Surrogate-model predictions

Crystal	Space group	Case	Method	Remark	Result
rutile TiO2	P42/mnm	C on Ti's site next to W on Ti's site	ML-estimated DFT-HSE06	shallow levels aren't counted	E<sub>c</sub> − ε(2+/+) 0.56 eV
rutile SnO2	P42/mnm	Al on Sn's site next to Se on O's site	surrogate DFT-HSE06	shallow levels aren't counted	E<sub>c</sub> − ε(5+/3+) 2.42 eV
Cu<sub>2</sub>O	#224	Li<sub>i</sub>-Ni<sub>i</sub> pair	estimated DFT-HSE06	shallow levels aren't counted	E<sub>c</sub> − ε(+/0) 0.29 eV
monoclinic ZrO<sub>2</sub>	-	F<sub>O</sub>-W<sub>Zr</sub> pair	ML-DFT-HSE06	shallow levels aren't counted	E<sub>c</sub> − ε(+/0) 0.71 eV
diamond cubic Si	-	Bi<sub>Si</sub>-Cu<sub>i</sub> pair	estimated DFT-HSE06	shallow levels aren't counted	E<sub>c</sub> − ε(+/0) 0.33 eV
2H-WSe2	P63/mmc	C on Se's site next to Zn on W's site	ML-DFT-HSE06	shallow levels aren't counted	E<sub>c</sub> − ε(0/-) 0.93 eV
hafnon (HfSiO<sub>4</sub>)	-	Cl<sub>i</sub>-Ni<sub>i</sub> pair	ML-predicted DFT-HSE06	shallow levels aren't counted	E<sub>c</sub> − ε(0/-) 3.1 eV
baddeleyite-type HfO<sub>2</sub>	-	Fe<sub>Hf</sub>-Mg<sub>Hf</sub> pair	ML-DFT-HSE06	shallow levels aren't counted	E<sub>c</sub> − ε(0/-) 4.56 eV
ZB GaAs	-	P<sub>Ga</sub>-Sc<sub>Ga</sub> pair	estimated DFT-HSE06	shallow levels aren't counted	E<sub>c</sub> − ε(2+/0) 0.53 eV
4H-SiC	-	Pd<sub>C</sub>-Na<sub>i</sub> pair	surrogate DFT-HSE06	shallow levels aren't counted	E<sub>c</sub> − ε(0/-) 0.88 eV
cubic GaP	-	Mn<sub>Ga</sub>-Re<sub>Ga</sub> pair	ML-estimated DFT-HSE06	shallow levels aren't counted	E<sub>c</sub> − ε(-/2-) 0.19 eV
CuAu-type InGaAs<sub>2</sub>	-	Be<sub>Ga</sub>-Ni<sub>i</sub> pair, an ordered alloy	estimated DFT-HSE06	shallow levels aren't counted	E<sub>c</sub> − ε(+/0) 0.28 eV
2H-WS2	P63/mmc	Cl on S's site next to Ga on W's site	ML-predicted DFT-HSE06	shallow levels aren't counted	E<sub>c</sub> − ε(-/2-) 0.89 eV